Rough figures, taken from calculations and perturbed at random

At the approximate HSE06 level, Sr on Hf's site next to W on Hf's site in monoclinic HfO2 [P21/c] shows a E(-2/-3) − E_VBM of 5.59 eV.